Estimated by a model fitted to DFT

Within estimated HSE06, the B_Hf-S_O pair in monoclinic HfO2 is found to have a defect-pair binding energy for B_Hf(-1) + S_O(0) → B_Hf–S_O(-1) of 2.15 eV.

Chlorine replacing a nitrogen atom paired with a manganese interstitial in 2H-AlN was studied in surrogate HSE06, where its binding energy, neutral complex from neutral partners equals 0.75 eV.

Within ML-predicted HSE06, a nearest-neighbor pair of interstitial Cu and a Sr_W substitution in 2H-WSe2 (P63/mmc) is found to have a binding energy, neutral complex from neutral partners of 1.59 eV.

Within ML-estimated HSE06, Ba on the Zn sublattice directly beside interstitial Li in wurtzite ZnO is found to have a binding energy of the neutral pair of 0.14 eV.

The 1NN complex of a single Sn atom replacing Si with C on the Si sublattice in 3C-SiC (F-43m) was studied in ML-predicted HSE06, where its binding energy (positive if they attract) (Fermi level at the conduction band's bottom) equals 0.16 eV.

A defect pair of a vanadium interstitial and a Mn interstitial in c-Si was studied in estimated hybrid DFT (HSE06), where its binding energy (> 0 is attractive) for neutral pair from neutral constituents equals 1.29 eV.

Within surrogate HSE06, B on Mg's site next to interstitial Cu in MgO (Fm-3m) is found to have a binding energy (attraction positive) for B_Mg(-1) + Cu_i(-1) → B_Mg–Cu_i(-2) of 2.84 eV.

One Ge atom in place of a host Al atom paired with W occupying one Al site at nearest-neighbour distance in alpha-Al2O3 (R-3c) was studied in ML-predicted HSE06, where its fixed-charge binding energy for Ge_Al(+1) + W_Al(+1) → Ge_Al–W_Al(+2) equals -0.35 eV.

Interstitial Be next to interstitial H in HfZrO4 (Pc) (an ordered alloy) was studied in estimated HSE06, where its energy lowering upon pairing, Be_i(0) + H_i(-1) → Be_i–H_i(-1) equals 0.45 eV.

A complex of a B_In substitution and boron at an indium site in zinc-blende InP was studied in ML-predicted HSE06, where its binding energy (positive if they attract) (B_In(0) + B_In(0) → B_In–B_In(0)) equals -0.24 eV.

Within estimated HSE06, the nearest-neighbour pair of Na at a site normally held by Ga and the Ga_i defect in wurtzite GaN is found to have a defect-pair binding energy for Na_Ga(-1) + Ga_i(+3) → Na_Ga–Ga_i(+2) of 3.86 eV.

Within ML-estimated HSE06, B on the C sublattice in the first coordination shell of I substituting for C in diamond is found to have a binding energy (positive if they attract) (B_C(-1) + I_C(+3) → B_C–I_C(+2)) of 3.82 eV.

A nearest-neighbor pair of tantalum substituting for gallium and arsenic replacing a gallium atom in zinc-blende GaAs was studied in ML-HSE06, where its complex binding energy for total charge 0 equals 0.37 eV.

A complex of niobium at a tin site and substitutional selenium on the oxygen sublattice in rutile SnO2 was studied in ML-HSE06, where its energy lowering upon pairing, Nb_Sn(+1) + Se_O(+4) → Nb_Sn–Se_O(+5) equals -0.71 eV.

Within surrogate HSE06, the Cl_N substitutional defect adjacent to substitutional F on the O site in orthorhombic Si2N2O is found to have a binding energy when E_F lies at mid-gap of 1.08 eV.

Within ML-HSE06, a nearest-neighbor pair of the La vacancy and a C_La substitution in rhombohedral LaAlO3 (R-3c) is found to have a binding energy (positive if they attract) (Fermi level at mid-gap) of 1.16 eV.